At the ML-r2SCAN with spin–orbit coupling level, rhombohedral KRa$_3$TaO$_6$ (space group R$\bar{3}$c) shows a valence-band spin-splitting coefficient α of 0.0000 eV Å.